Estimates, from a fitted model

Columns: ML-estimated lattice thermal conductivity [W/(m K)]; ML-estimated highest phonon frequency [cm⁻¹]; ML-estimated melting point [kelvins]; ML-estimated heat conductivity [W/(cm K)]; ML-estimated formation enthalpy [eV/at.]
cubic GaP0.29Sb0.71 (F-43m) 14.6 337 1051 0.092 -0.29
NbSbRu2 4.94 230 1985 0.096 -0.34
Ba2CdSb2 0.79 148 1320 0.0082 -0.95
LaH4C7 (P21/c) 2.67 3155 894 0.0279 -0.11
SbS 0.97 302 866 0.0144 -0.27
VAgS2 1.40 392 1402 0.0091 -0.76
Ca0.9212Sr0.0588Fe4Sb12.08 1.60 254 1119 0.0178 -0.19
InAs0.98Bi0.02 12.0 218 1126 0.132 -0.28
Cu0.72Ag0.28InTe2 2.13 182 1009 0.0182 -0.31
Pr0.7Ho0.3S0.79Bi1.98 1.41 220 1275 0.083 -1.07
Ca0.98Fe4Rh3.02Sb9.06 2.19 265 1279 0.0201 -0.33
CaLiSb 2.39 344 1471 0.0297 -1.03
Na2CeP2 2.73 304 1357 0.0306 -1.01
monoclinic Bi2OCl (C2/m) 1.34 400 799 0.0210 -0.88
K3LiOs2O9 1.43 882 923 0.0162 -1.57
hexagonal Tb5CuPb3 (P63/mcm) 2.22 172 1577 0.058 -0.66
AlLaPt 3.08 286 1734 0.094 -1.06
Ni6Ge0.8P2.2 2.44 410 1393 0.142 -0.47
ZrNi0.92Ir0.08Sn 6.2 242 1723 0.074 -0.75
FeSb2Te0.85Se0.15 1.61 245 1041 0.0203 -0.18
Yb0.893Sr0.047Fe4Sb12.07 1.22 259 1148 0.0151 -0.19
PbSb4Ta7 3.06 231 1897 0.063 -0.20
Ta0.81Co0.99Mg0.01Sb 2.86 289 1639 0.0394 -0.30
TiSiPt2 2.24 342 1748 0.068 -0.87
CoTiAs 15.3 328 1787 0.101 -0.81
Ag2HgGeSe4 0.233 281 986 0.00433 -0.23
La0.89Fe4N9.616Sb2.404 9.5 850 1421 0.078 -0.11
Sr0.376Ba0.564Fe4Sb12.08 1.69 246 1153 0.0178 -0.20
Eu5La2Sb6 1.68 148 1801 0.0152 -1.29
Eu0.89Cu1.2Ag2.8Sb12.02 0.76 189 809 0.0215 -0.15
tetragonal ZrBiTe (P4/nmm) 3.39 189 1531 0.084 -0.77
Eu0.864Gd0.096Ru4Bi11.94 0.89 191 981 0.0132 -0.13